Properties predicted by machine learning for real and hypothetical materials (not first-principles results)

FeO$_{7}$TaY$_{2}$ (Imma); ML-r2SCAN+U; bulk modulus: 189 GPa
Ni$_{4}$Sr$_{3}$Zn$_{4}$ (I-43m); ML-r2SCAN meta-GGA; compressional wave velocity: 4.31 km s⁻¹
AgNa$_{3}$SeTe (I4$_{1}$/a); ML-r2SCAN+rVV10 and r2SCAN; polaronic electron mass: 0.352 m0
AcCa$_{2}$N$_{4}$Nb (Pmn2$_{1}$); ML-r2SCAN meta-GGA; estimated direct band gap with SOC: 2.59 eV
BaMn$_{4}$O$_{18}$Ti$_{6}$ (P4/mbm); ML-r2SCAN+U; phonon free energy at 100 K: 65.5 meV/atom
S$_{6}$Sc$_{3}$Y (R-3); ML-r2SCAN+rVV10; phonon band centre: 218 1/cm
Be$_{4}$CdSeTe$_{4}$ (Imm2); ML-r2SCAN+rVV10 and r2SCAN; Fröhlich coupling constant α for holes: 0.45
AsCo$_{2}$O$_{5}$ (C2/c); ML-r2SCAN+U; mean-field critical temperature: 280 K